Surrogate-model predictions

MnBi(10-10) [P6₃/mmc] on top of SnF₃(100) [Fm-3m] by ML-predicted r2SCAN+rVV10 (remark: this method failed a lab check: work of separation) => work of interfacial separation 0.74 J/m²